Machine-learning estimates, not calculations

With surrogate HSE06, we obtain for Sc at a site normally held by Al with Si occupying one O site as its nearest neighbour in theta-Al2O3 (space group C2/m) a complex binding energy, Sc_Al(0) + Si_O(+1) → Sc_Al–Si_O(+1) of 0.46 eV.
With surrogate HSE06, we obtain for Lu replacing a Hf atom next to Mo at a Hf site in monoclinic HfO2 (space group P21/c) a binding energy (positive if they attract) (Lu_Hf(-1) + Mo_Hf(0) → Lu_Hf–Mo_Hf(-1)) of 0.06 eV.
With surrogate HSE06, we obtain for the Lu_Zr-Se_O pair in monoclinic ZrO2 a fixed-charge binding energy for Lu_Zr(-1) + Se_O(+4) → Lu_Zr–Se_O(+3) of 1.13 eV.